Machine-learning estimates, not calculations

We ran ML-estimated r²SCAN+rVV10 on an YSi(010)/ZrS2(0001) stack (remark: this method failed a lab check: work of separation) and found that its work of separation is 1.68 J/m².

When a FePd(101)/RbYS2(10-14) stack is calculated with ML-estimated r²SCAN+rVV10 (remark: this method failed a lab check: work of separation), the work of separation is 1.02 J/m².

We ran ML-estimated r²SCAN+rVV10 on a Re(0001)/Ta5Si3(101) stack and found that its work of separation is 5.18 J/m².

When a tetragonal MoO2(101)/Li2O(111) stack is calculated with ML-estimated r²SCAN+rVV10 (remark: this method failed a lab check: work of separation), the work of separation is 1.27 J/m².

When Fd-3m NdPt2(110) on I41/amd Mo2N(100) is calculated with ML-estimated r²SCAN+rVV10, the work of separation is 3.08 J/m².

When an Au(111)/ZrGeO4(001) stack is calculated with ML-estimated r²SCAN+rVV10 (remark: this method failed a lab check: work of separation), the work of separation is 0.61 J/m².

We ran ML-estimated r²SCAN+rVV10 on a LaPd3(100)/YbSi2(10-11) stack and found that its work of separation is 3.08 J/m².

When a MoP(10-11)/TaO2(110) stack is calculated with ML-estimated r²SCAN+rVV10, the work of separation is 1.79 J/m².

When P63/mmc NiAs(10-11) on R32 Ni3Se2(10-11) is calculated with ML-estimated r²SCAN+rVV10, the work of separation is 1.47 J/m².

When a FePt(100)/LaH2(110) stack is calculated with ML-estimated r²SCAN+rVV10, the work of separation is 2.46 J/m².

We ran ML-estimated r²SCAN+rVV10 on a HfSi2(010)/TiRu(111) stack and found that its work of separation is 5.28 J/m².

We ran ML-estimated r²SCAN+rVV10 on a NbRh3(100)/monoclinic Ga2O3(100) stack (remark: this method failed a lab check: work of separation) and found that its work of separation is 1.38 J/m².

We ran ML-estimated r²SCAN+rVV10 on a TiH2(101)/LaPb3(110) stack and found that its work of separation is 1.16 J/m².

When a SiO2(100) [I-42d]/ferroelectric orthorhombic HfO2(110) stack is calculated with ML-estimated r²SCAN+rVV10, the work of separation is 2.74 J/m².

We ran ML-estimated r²SCAN+rVV10 on a LaRh2(110)/YAlO3(001) stack (remark: this method failed a lab check: work of separation) and found that its work of separation is 1.66 J/m².

When a SrSn(001)/Mn2Au(110) stack is calculated with ML-estimated r²SCAN+rVV10, the work of separation is 1.42 J/m².